Estimates, from a fitted model

# ML-estimated polycrystalline bulk modulus [GPa]; ML-estimated thermal conductivity [W/(m K)]; ML-estimated volume per atom [Å^3]
BaFe2La2O7 140 3.42 13.59
Cu2Rb2Se3 30.1 0.85 26.4
AlNiHg 103 38.4 15.66
AgAl0.29Ga0.71O2 171 4.98 11.92
Au0.16Pd0.84Te2 63 13.6 24.4
LiH4CVO3 32.2 2.12 9.55
CrCuNd2O11Zr2 121 2.02 13.17
Cl3RbZn 15.6 0.72 28.2